About these data: all values are estimated by a machine-learned model of the named method and are neither calculated nor measured. Some random noise has been added.

According to ML-predicted HSE06, the neutral-state binding energy for Al on the Hf sublattice and one Sc atom in an interstitial position on neighbouring sites in monoclinic HfO2 equals 6.1 eV.
The short answer is that the ML-predicted HSE06 capture energy (drop in energy on adding one neutral interstitial to the neutral cluster) for Si (Fd-3m) containing Sc at an interstitial site attached to a single Sb3V defect is 2.08 eV.
The ML-predicted HSE06 result for the defect-pair binding energy of Al substituting for Sc with the C-on-O substitution as its nearest neighbour in bixbyite Sc2O3 (remark: all defects neutral) is about -0.2 eV.
The table lists the ML-predicted r2SCAN relaxed adhesion energy (work per area to split the interface, minimized over which surface keeps the impurity) for the Pt(001)/paratellurite-type TeO2(101) stack with 1.0e15 S atoms per square centimetre between the layers (remark: not checked against measurements) as about 0.13 J/m².
Turning to substitutional Zn on the Si site at the plane of contact between Ti2Ga3 and Si(111) (remark: an idealized interface), the ML-predicted r2SCAN segregation energy (negative when the best interface site is more stable than a site inside the semiconductor) amounts to -1.7 eV.
Density functional theory with ML-predicted HSE06 puts the defect binding energy (pair and separate parts all uncharged, positive means bound) for an interstitial Ag atom directly beside a single Fe interstitial in zinc-blende GaAs at 0.5 eV.
We report the ML-predicted r2SCAN best-site segregation energy for Ru at an interstitial site at the PtGe2/Si(001) interface (remark: an idealized interface) as -2.2 eV.
ML-predicted r2SCAN puts the dopant segregation energy (positive if the dopant prefers the semiconductor interior to every interface site) for vanadium at an interstitial site at the boundary between SiGe(110) and a film of Ir (remark: an idealized interface) at about -2.4 eV.
The ML-predicted HSE06 value of the defect-defect binding energy for the Nb_Ge substitutional defect and the Li_i defect side by side in SiGe, ordered as zinc blende (the real alloy is random) (remark: all defects neutral) is about 0.9 eV.
The segregation energy (best interface site versus semiconductor bulk, negative values favour pile-up) obtained with ML-predicted r2SCAN for the P-on-Si substitution at the interface of YZn3 on Si(110) (remark: an idealized interface) is -1.40 eV.
This section concerns N at an interstitial site at the buried interface of Y2Au-covered Ge(001) (remark: an idealized interface), whose solute segregation energy (energy with the dopant at its preferred interface site less that with it in the semiconductor) in ML-predicted r2SCAN is -4.09 eV.
This section concerns cuprite Cu2O containing interstitial H and the Nb_Cu substitutional defect as nearest neighbours (remark: all defects neutral), whose defect-defect binding energy in ML-predicted HSE06 is about 2.05 eV.
The pair dissociation energy (energy needed to split the neutral pair into isolated neutral defects) for the nearest-neighbour pair of the Sr-on-Te substitution and the Mo monovacancy in monolayer MoTe2, according to ML-predicted HSE06, is about 2.1 eV.
Entry for zinc-blende GaSb containing the Zr interstitial and As at a site normally held by Ga as nearest neighbours (remark: all defects neutral): ML-predicted HSE06 defect-defect binding energy = about 1.0 eV.
